Output of a DFT surrogate for possibly hypothetical materials.

crystal	space group	system	method	remark	result
AlTa/a-HfSiO4 gate stack	-	-	ML-r2SCAN	a learned potential made the glass; this method failed a lab check	effective gate work function φm,eff 4.00 eV
SrMgAs3S2N5	#14	Va_Sr center, under the most favorable growth conditions for the defect	ML-r2SCAN with HSE06 band edges	further charges may be stable	defect formation energy at mid-gap 2.71 eV
amorphous Ti90Al10 oxide	-	-	ML-r2SCAN+rVV10	a learned potential made the glass	ρ 3.86 g/cc
PdAlInGa	#107	-	ML-r2SCAN	-	heat of formation -0.35 eV per atom
Ag2FeCl4	#64	O_Cl center	an ML model of the study of a defect (r2SCAN+rVV10, against HSE06's band edges)	further charges may be stable	defect formation energy E_f (EF at midgap, most favorable chemical potentials) 1.19 eV
glassy Se0.74Si0.15As0.11	-	-	ML-HSE06	a learned potential made the glass	predicted gap without tail states 2.47 eV
C30H26Br8O2	P-1	-	ML-r2SCAN+rVV10	-	conduction-band effective mass 5.3 m0
cubic GaSb (110)/tetragonal Pr2O2Te (101) heterojunction	-	-	ML-r2SCAN+rVV10 with HSE06 band edges	4f levels left out	valence-band offset (GaSb minus Pr2O2Te) -0.24 eV
Ba4Al2Zn3S10	#9	(010) slab	ML-r2SCAN+rVV10	-	ionisation energy 5.00 eV
LiAlS2	#122	(103) slab	ML-r2SCAN	-	ionisation energy 6.19 eV
Sc2BO	#63	(010) slab	ML-r2SCAN	-	surface energy γ 1.05 J/m^2
single-layer GaSe on a graphite electrode	-	-	ML-r2SCAN+rVV10 with HSE06 band edges	this method failed a lab check	n-type SBH 1.20 eV
glassy Mg0.91Nb0.09O1.14	-	-	ML-r2SCAN with HSE06's shift	a learned potential made the glass; this method failed a lab check	predicted E_Tauc 4.38 eV
trigonal GaAsO4 (0001) grown on rhombohedral NaHoS2 (0001)	-	-	ML-r2SCAN+rVV10	this method failed a lab check	work of separation per unit area 1.12 J/m^2
SrAl(BO3)F2	P-62c	-	ML-r2SCAN	-	conduction-band effective mass 0.48 m0
Y2Zn2O5	#62	-	ML-r2SCAN	-	conduction-band effective mass 0.43 m0